crystal & space group & method & ħω of the lowest plasmon [eV] \\
\hline
TiAuRhIr & Pmmm & ML-r2SCAN & 13 \\
Bi$_3$Cu & Pmmm & ML-r2SCAN & 14 \\
TiNiIrSn & F-43m & ML-r2SCAN & 16 \\
lanthanum dialuminide & I4$_1$/amd & ML-r2SCAN & 13 \\
Ca$_4$Ni & Ibam & ML-r2SCAN & 8 \\
Bi$_2$IrO$_7$ & Cmmm & ML-r2SCAN & 6 \\
Y$_8$Al$_9$Fe$_3$Ni$_3$Sn$_{16}$Ir & P6$_3$mc & ML-r2SCAN & 15 \\
Ta10Ti5InSn12Ir2 & P4/mmm & ML-r2SCAN & 17 \\